Machine-learning estimates, not calculations

surrogate r2SCAN+rVV10 predicts that Pm-3m NdZn(100) on I41md TaP(001) has a work of separation of 3.67 J/m².
surrogate r2SCAN+rVV10 gives TiSi(210) (Pnma) with a Mo(110) (Im-3m) overlayer a work of separation of 4.06 J/m².
surrogate r2SCAN+rVV10 gives RbAgO(110) (I4/mmm) with an Ag(100) (Fm-3m) overlayer (remark: this method failed a lab check: work of separation) a work of separation of 0.58 J/m².
surrogate r2SCAN+rVV10 gives I4/mcm W5Si3(100) on P63/mmc Co(10-11) a work of separation of 3.14 J/m².